Machine-learning estimates (not first-principles results)

BaCa₆O₁₈Sr₂Te₃ [Fmm2, #42], vacancy-mediated O self-diffusion, ion charge: -2, path: the easiest by ML-r²SCAN on a learned potential's paths => migration barrier 0.74 eV
sodium indium oxide (NaInO) [C2/m, #12], vacancy-mediated O self-diffusion, path: the easiest by ML-r²SCAN on a learned potential's paths => migration barrier 1.01 eV
calcium titanium oxide (Ca₂Ti₇O₁₆) [R-3, #148], vacancy-mediated Ca self-diffusion, ion charge: 2, path: the easiest by ML-r²SCAN on a learned potential's paths => migration barrier 1.22 eV
indium niobium oxide (InNb₃O₉) [P2₁/m, #11], interstitial In diffusion, ion charge: 3, path: the easiest by ML-r²SCAN on a learned potential's paths => migration barrier 2.02 eV
lanthanum yttrium sulfide (LaY₃S₆) [P2₁/m, #11], vacancy-mediated La self-diffusion, ion charge: 3, path: the easiest by ML-HSE06 on a learned potential's paths => migration barrier 1.54 eV
cesium nickel phosphide (Cs₂NiP₂) [Cmcm, #63], vacancy-mediated P self-diffusion, path: the easiest by ML-r²SCAN on a learned potential's paths => migration barrier 1.09 eV
Y14Ti7Si27Ni2Rh [P4mm], Si migration by the interstitial mechanism, path: the easiest by ML-r²SCAN on a learned potential's paths => migration barrier 0.98 eV
Cd3BeS4 [I-42m], Cd migration by the interstitial mechanism, charge: 2, path: the easiest by ML-r²SCAN on a learned potential's paths => migration barrier 0.57 eV
O₄Y₂ [C2/m, #12], vacancy-mediated O self-diffusion, ion charge: 2, path: the easiest by ML-r²SCAN on a learned potential's paths => migration barrier 1.01 eV
Y-Co compound Y₃Co [Pm-3n, #223], vacancy-mediated Y self-diffusion, path: the easiest by ML-r²SCAN on a learned potential's paths => migration barrier 0.37 eV
manganese aluminum germanide (Mn₂AlGe₂) [P2₁/m, #11], interstitial Mn diffusion, path: the easiest by ML-r²SCAN on a learned potential's paths => migration barrier 0.78 eV
Ag-Pt compound AgPt₂ [I4₁/amd, #141], vacancy-mediated Pt self-diffusion, path: the easiest by ML-r²SCAN on a learned potential's paths => migration barrier 1.43 eV